Source of all values: a machine-learned model estimating the named method's output, not calculations or measurements. Some random noise has been added.

The predicted interface segregation energy (referenced to the dopant inside the semiconductor, negative if the best interface site attracts it) for As occupying one Ge site at the Lu3Si5/Ge(110) interface (remark: an idealized interface), using surrogate r2SCAN, is -1.36 eV.
With exchange and correlation described by surrogate r2SCAN, the solute segregation energy (energy with the dopant at its preferred interface site less that with it in the semiconductor) for the amorphous Hf0.6Mg0.4O1.6/Si(001) heterointerface hosting P on a host lattice site (remark: an idealized interface; a learned potential made the glass) is -0.5 eV.
For reference, the surrogate r2SCAN interfacial segregation energy (energy at the preferred interface site, taking the semiconductor interior as zero) for an extra Au atom between lattice sites at the interface of Si(110) with an overlayer of Nb (bcc) (remark: an idealized interface) is about -3.02 eV.
Modelling one Sn atom in place of a host Si atom at the buried interface of TiB-covered Si(001) (remark: an idealized interface) with surrogate r2SCAN, one finds that the interfacial segregation energy is -0.49 eV.
If surrogate r2SCAN is used for the B_Si substitutional defect at the buried interface of Yb (fcc)-covered Si(110) (remark: an idealized interface), the resulting interface segregation energy (lowest-energy interface site minus semiconductor bulk site) is about -0.6 eV.
For a single Mo interstitial at the Yb/SiGe(001) interface (remark: an idealized interface), we find the surrogate r2SCAN bulk-to-interface segregation energy to be about -2.6 eV.
If surrogate r2SCAN is used for substitutional Al on the Si site where Yb meets SiGe(110) (remark: an idealized interface), the resulting segregation energy per dopant atom is -0.9 eV.
The surrogate r2SCAN prediction for the segregation energy per atom (most stable interface position minus a position inside the semiconductor) of Nb at an interstitial site at the buried interface of K-covered SiGe(110) (remark: an idealized interface) is -1.99 eV.
For reference, the surrogate r2SCAN interface segregation energy (lowest-energy interface site minus semiconductor bulk site) for substitutional C at the plane of contact between YIn3 (relaxed from COD 1539399) and Si(001) (remark: an idealized interface) is -0.6 eV.
Surrogate r2SCAN puts the solute segregation energy (energy with the dopant at its preferred interface site less that with it in the semiconductor) for the Sn (white tin)/Ge(111) interface with an interstitial vanadium atom (remark: an idealized interface) at -2.54 eV.
Surrogate r2SCAN predicts the interface segregation energy for the Cr/Si(001) interface with the Al-on-Si substitution (remark: an idealized interface) to be about -1.5 eV.
We report the surrogate r2SCAN segregation energy (negative when the best interface site is more stable than a site inside the semiconductor) for the Li_i defect at the buried interface of V3Si-covered Ge(001) (remark: an idealized interface) as about -0.6 eV.
For a system consisting of an interface between Cu and Ge(110) containing one S atom in place of a host Ge atom (remark: an idealized interface), the surrogate r2SCAN energy of segregation (dopant at the optimal interface site minus dopant in the semiconductor) is -2.3 eV.
For the interfacial dopant segregation energy for an interface between Pt2Sn3 and Si(110) containing one Ti atom in an interstitial position (remark: an idealized interface), the surrogate r2SCAN value is about -1.73 eV.
Checked the surrogate r2SCAN interfacial segregation energy for an interstitial Au atom at the interface of Ge(001) with an overlayer of Ga (remark: an idealized interface) and got -2.86 eV.
We report the surrogate r2SCAN solute segregation energy (energy with the dopant at its preferred interface site less that with it in the semiconductor) for interstitial Ag at the interface that SiGe(001) forms with Ta5Si3 (remark: an idealized interface) as -2.4 eV.
